* amorphous Al2O3/Au3Cr interface: ML-DFT-r2SCAN (remark: a learned potential made the glass) unrelaxed work of separation 0.99 J m⁻²